Rough figures, taken from calculations and perturbed at random

Calculations on the nearest-neighbour configuration of interstitial O and the Cl_O substitutional defect in monoclinic ZrO2 with approximate HSE06 (remark: Cl_O–O_i(+3) has rearranged away from the named sites) yield a thermodynamic charge transition level (+3/+1) from the valence band of 1.25 eV. Calculations on a vacant Si site and a single Ti atom replacing Si side by side in β-Si3N4 with approximate HSE06 (remark: Ti_Si–v_Si(0) can rearrange into a lower defect; the host may rearrange around Ti_Si–v_Si(0); the host may rearrange around Ti_Si–v_Si(-1); Ti_Si–v_Si can rearrange into a lower defect) yield an energy of the 0/-1 transition above the valence band top of 1.24 eV.